## BeI<sub>4</sub>Li<sub>2</sub> [No. 82]
ML-r²SCAN+rVV10 results
magnetic moment: 0.00 μB/atom